compound	symmetry	functional	incompressibility [GPa]
tetragonal PrTmCo$_{8}$P$_{5}$	P4mm, #99	ML-r²SCAN	178